Estimated by a model fitted to DFT

Q: What does ML-predicted r2SCAN+rVV10 give for a Fd3̄m LaMg₂(111)/Fm3̄m AcH₂(111) junction?
A: The work of separation W_sep is 1.18 J m-2.